Estimated by a model fitted to DFT

Q: What does ML-predicted r2SCAN+rVV10 give for CrGeTe3(0001) with a PtAl(111) overlayer (remark: this method failed a lab check: work of separation)?
A: The ideal work of separation is 1.39 J m-2.

Task: estimate the ML-predicted r2SCAN+rVV10 result for YCuS2(001) with an Ag2ZnSiS4(010) overlayer.
Answer: ideal work of separation 0.5 J m-2

Q: What does ML-predicted r2SCAN+rVV10 give for hexagonal Co(10-10) with a HfB2(10-11) overlayer?
A: The ideal work of separation is 3.84 J m-2.

Q: What does ML-predicted r2SCAN+rVV10 give for P-4m2 InGaSb2(100) [zincblende (110)] on P63mc CuI(10-10)?
A: The ideal work of separation is 0.23 J m-2.

Task: estimate the ML-predicted r2SCAN+rVV10 result for NiSi(111) with a TaNi2(112) overlayer.
Answer: ideal work of separation 4.33 J m-2

Q: What does ML-predicted r2SCAN+rVV10 give for hexagonal C(0001) with a CoGa(110) overlayer?
A: The ideal work of separation is 0.35 J m-2.

Task: estimate the ML-predicted r2SCAN+rVV10 result for Hf2Te(100) with a TiSi(210) overlayer.
Answer: ideal work of separation 1.91 J m-2

Q: What does ML-predicted r2SCAN+rVV10 give for Fd-3m Ge(111) on Fm-3m Na2O(110)?
A: The ideal work of separation is 1.17 J m-2.

Q: What does ML-predicted r2SCAN+rVV10 give for AlB2-type YSi2(10-11) with a hexagonal C(0001) overlayer?
A: The ideal work of separation is 0.22 J m-2.

Q: What does ML-predicted r2SCAN+rVV10 give for Fd-3m YPt2(111) on P63/mmc Be(0001)?
A: The ideal work of separation is 3.62 J m-2.

Q: What does ML-predicted r2SCAN+rVV10 give for Nb3Sn(111) with a Ho(10-11) overlayer?
A: The ideal work of separation is 3.11 J m-2.

Q: What does ML-predicted r2SCAN+rVV10 give for Fm-3m Rh2P(100) on Im-3m Na(100)?
A: The ideal work of separation is 1.79 J m-2.

Q: What does ML-predicted r2SCAN+rVV10 give for MgAg(110) with a Pd3S(001) overlayer?
A: The ideal work of separation is 2.48 J m-2.

Q: What does ML-predicted r2SCAN+rVV10 give for Pm-3m YbHg(111) on P63/mmc Ti(0001)?
A: The ideal work of separation is 2.55 J m-2.

Task: estimate the ML-predicted r2SCAN+rVV10 result for TiAl3(001) with an YGe3(010) overlayer.
Answer: ideal work of separation 4.24 J m-2

Q: What does ML-predicted r2SCAN+rVV10 give for Cmcm CaPtO3(011) on P63/mmc K3Sb(10-11)?
A: The ideal work of separation is 1.35 J m-2.

Q: What does ML-predicted r2SCAN+rVV10 give for I4/mcm Ta2B(101) on Pnnm FeSe2(010) (remark: this method failed a lab check: work of separation)?
A: The ideal work of separation is 3 J m-2.

Task: estimate the ML-predicted r2SCAN+rVV10 result for CaZn2P2(0001) with a Ni3Sn4(100) overlayer (remark: this method failed a lab check: work of separation).
Answer: ideal work of separation 1.73 J m-2

Task: estimate the ML-predicted r2SCAN+rVV10 result for AgBr(100) with a Si3Ge(210) [diamond structure (310)] overlayer.
Answer: ideal work of separation 1.11 J m-2

Task: estimate the ML-predicted r2SCAN+rVV10 result for Mo2N(100) with a NiS(11-20) overlayer.
Answer: ideal work of separation 2.44 J m-2

Q: What does ML-predicted r2SCAN+rVV10 give for Hf5Te4(110) with a TiW(110) [bcc (110)] overlayer?
A: The ideal work of separation is 2.25 J m-2.

Task: estimate the ML-predicted r2SCAN+rVV10 result for PdHg(111) with a FeCo(110) overlayer.
Answer: ideal work of separation 2.95 J m-2

Task: estimate the ML-predicted r2SCAN+rVV10 result for the SiO2(101) (α-cristobalite type)/Mg(0001) interface (remark: this method failed a lab check: a work of adhesion's change between two substrates).
Answer: ideal work of separation 0.17 J m-2

Task: estimate the ML-predicted r2SCAN+rVV10 result for Ir2P(111) with a NiGe(101) overlayer.
Answer: ideal work of separation 3.3 J m-2